Surrogate-model predictions

| compound | case | method | E$_b$ (Zr$_\text{Hf}^{0}$ + H$_\text{i}^{+}$ → (Zr$_\text{Hf}$-H$_\text{i}$)$^{+}$, > 0 is attractive) [eV] |
|---|---|---|---|
| monoclinic HfO$_2$ | H–Zr defect pair (H$_\text{i}$–Zr$_\text{Hf}$) | ML-DFT-HSE06 | 0.01 |